Estimated by a model fitted to DFT

{"formula": "β-Si3N4", "sg": "P63/m", "case": "C on N's site next to C on Si's site", "xc": "ML-predicted hybrid DFT (HSE06)", "binding energy of the complex ((C_N–C_Si)× from C_N× + C_Si×, energy cost of separating the pair) [eV]": 1.45}
{"formula": "Si", "case": "complex formed by carbon at an interstitial site and iron at an interstitial site", "xc": "surrogate hybrid DFT (HSE06)", "binding energy of the complex ((Cᵢ–Feᵢ)• from Cᵢ× + Feᵢ•, energy cost of separating the pair) [eV]": 1.09}
{"formula": "monoclinic ZrO2", "sg": "P21/c", "case": "Be on Zr's site next to Re on Zr's site", "xc": "ML-predicted hybrid DFT (HSE06)", "binding energy of the complex (neutral pair from neutral constituents, energy cost of separating the pair) [eV]": 4.84}
{"formula": "ceria (CeO2)", "sg": "Fm-3m", "case": "Mg on Ce's site next to Zn on Ce's site", "xc": "ML-estimated hybrid DFT (HSE06)", "binding energy of the complex (neutral pair from neutral constituents, energy cost of separating the pair) [eV]": 1.21}
{"formula": "rutile GeO₂", "sg": "P4₂/mnm, #136", "case": "bromine hopping between interstitial positions, q=+1", "xc": "ML-DFT (r2SCAN)", "migration barrier [eV]": 0.69}
{"formula": "polar orthorhombic HfO₂", "sg": "Pca2₁, #29", "case": "complex formed by oxygen-site iodine and potassium at an interstitial site", "xc": "estimated hybrid DFT (HSE06)", "binding energy of the complex (neutral pair from neutral constituents, energy cost of separating the pair) [eV]": 1.36}
{"formula": "TaN", "sg": "P-6m2", "case": "Sr migration by the vacancy mechanism, WC-type, on N's site, paired with a vacancy of N", "xc": "estimated DFT (r2SCAN)", "migration barrier [eV]": 4.24}
{"formula": "fluorite-type CaF₂", "sg": "Fm3̄m, #225", "case": "bromine hopping between interstitial positions, q=+3", "xc": "ML-estimated hybrid DFT (HSE06)", "migration barrier [eV]": 1.98}
{"formula": "ordered Hf₀.₅Zr₀.₅O₂", "sg": "Pc, #7", "case": "complex formed by hafnium-site arsenic and zirconium-site zinc, modeled as an ordered alloy", "xc": "estimated hybrid DFT (HSE06)", "remark": "shallow levels aren't counted", "ε(1-/0) − Ev [eV]": 1.12}
{"formula": "beta-Ga₂O₃", "case": "complex formed by gallium-site beryllium and copper at an interstitial site", "xc": "estimated hybrid DFT (HSE06)", "binding energy of the complex (EF at midgap, energy cost of separating the pair) [eV]": 1.56}
{"formula": "SnO", "sg": "P4/nmm", "case": "Mo migration by the interstitial mechanism, tetragonal, charge +3", "xc": "surrogate DFT (r2SCAN)", "migration barrier [eV]": 1.26}
{"formula": "α-Al2O3", "sg": "R-3c", "case": "Cd on Al's site next to interstitial Cl", "xc": "surrogate hybrid DFT (HSE06)", "binding energy of the complex ((Cd_Al–Clᵢ)••• from Cd_Al• + Clᵢ••, energy cost of separating the pair) [eV]": 0.08}
{"formula": "zinc blende BN", "sg": "F4̄3m, #216", "case": "copper hopping between interstitial positions, q=+2", "xc": "ML-estimated DFT (r2SCAN)", "migration barrier [eV]": 0.96}
{"formula": "AlN", "case": "complex formed by chromium at an interstitial site and nickel at an interstitial site", "xc": "surrogate hybrid DFT (HSE06)", "binding energy of the complex ((Crᵢ–Niᵢ)× from Crᵢ× + Niᵢ×, energy cost of separating the pair) [eV]": 0.71}
{"formula": "wurtzite GaN", "sg": "P63mc", "case": "As on Ga's site next to interstitial Li", "xc": "estimated hybrid DFT (HSE06)", "binding energy of the complex ((As_Ga–Liᵢ)• from As_Ga× + Liᵢ•, energy cost of separating the pair) [eV]": 0.4}
{"formula": "4H-SiC", "case": "complex formed by silicon-site sulfur and silicon-site vanadium", "xc": "ML-predicted hybrid DFT (HSE06)", "remark": "shallow levels aren't counted", "ε(1+/2+) − Ev [eV]": 1.05}
{"formula": "2H-MoS2", "sg": "P63/mmc", "case": "K on Mo's site next to a vacancy of Mo", "xc": "ML-predicted hybrid DFT (HSE06)", "remark": "shallow levels aren't counted", "Ec − ε(3-/2-) [eV]": 0.17}
{"formula": "hexagonal La₂O₃", "case": "complex formed by lanthanum-site beryllium and lanthanum-site calcium", "xc": "ML-predicted hybrid DFT (HSE06)", "binding energy of the complex ((Be_La–Ca_La)′′′′ from Be_La′′′ + Ca_La′, energy cost of separating the pair) [eV]": -0.15}
{"formula": "ZnO", "case": "complex formed by zinc-site copper and zinc-site copper", "xc": "estimated hybrid DFT (HSE06)", "binding energy of the complex ((Cu_Zn–Cu_Zn)• from Cu_Zn× + Cu_Zn•, energy cost of separating the pair) [eV]": 0.22}
{"formula": "InP", "case": "complex formed by carbon at an interstitial site and an indium interstitial", "xc": "ML-estimated hybrid DFT (HSE06)", "binding energy of the complex ((Cᵢ–Inᵢ)••• from Cᵢ× + Inᵢ•••, energy cost of separating the pair) [eV]": 0.8}
{"formula": "cubic diamond (C)", "case": "complex formed by a substitutional boron dopant and a substitutional antimony dopant", "xc": "ML-hybrid DFT (HSE06)", "binding energy of the complex (neutral pair from neutral constituents, energy cost of separating the pair) [eV]": 6.23}
{"formula": "bixbyite In2O3", "sg": "Ia-3", "case": "K on In's site next to interstitial Cl", "xc": "estimated hybrid DFT (HSE06)", "binding energy of the complex (EF at the CBM, energy cost of separating the pair) [eV]": 1.24}
{"formula": "fluorite-type NiSi₂", "sg": "Fm3̄m, #225", "case": "vacancy-mediated zinc diffusion on the silicon sublattice", "xc": "ML-DFT (r2SCAN)", "migration barrier [eV]": 1.73}
{"formula": "anatase TiO₂", "case": "complex formed by titanium-site manganese and carbon at an interstitial site", "xc": "surrogate hybrid DFT (HSE06)", "remark": "shallow levels aren't counted", "Ec − ε(5+/6+) [eV]": 3.26}
{"formula": "cassiterite (SnO₂)", "case": "complex formed by tin-site magnesium and tin-site scandium", "xc": "estimated hybrid DFT (HSE06)", "binding energy of the complex ((Mg_Sn–Sc_Sn)′′′ from Mg_Sn′′ + Sc_Sn′, energy cost of separating the pair) [eV]": -0.77}
{"formula": "ZnTe", "case": "hydrogen hopping between interstitial positions, q=-1", "xc": "ML-estimated hybrid DFT (HSE06)", "migration barrier [eV]": 0.93}
{"formula": "HfSiO₄", "sg": "I4₁/amd, #141", "case": "complex formed by silicon-site germanium and silicon-site tungsten", "xc": "ML-estimated hybrid DFT (HSE06)", "binding energy of the complex ((Ge_Si–W_Si)′′ from Ge_Si′′ + W_Si×, energy cost of separating the pair) [eV]": 0.45}
{"formula": "bixbyite Y₂O₃", "sg": "Ia3̄, #206", "case": "titanium hopping between interstitial positions, q=+1", "xc": "estimated DFT (r2SCAN)", "migration barrier [eV]": 1.88}
{"formula": "α-quartz SiO₂", "case": "complex formed by silicon-site zirconium and beryllium at an interstitial site", "xc": "estimated hybrid DFT (HSE06)", "binding energy of the complex (neutral pair from neutral constituents, energy cost of separating the pair) [eV]": 0.65}
{"formula": "CuAu-I ordered InGaAs2", "sg": "P-4m2", "case": "C on As's site next to interstitial Na, an ordered alloy", "xc": "ML-predicted hybrid DFT (HSE06)", "binding energy of the complex (EF at midgap, energy cost of separating the pair) [eV]": 0.3}
{"formula": "GaAs", "case": "complex formed by gallium-site molybdenum and vanadium at an interstitial site", "xc": "surrogate hybrid DFT (HSE06)", "binding energy of the complex (neutral pair from neutral constituents, energy cost of separating the pair) [eV]": 1.08}
{"formula": "ZnSe", "case": "antimony hopping between interstitial positions, q=-1", "xc": "estimated hybrid DFT (HSE06)", "migration barrier [eV]": 0.78}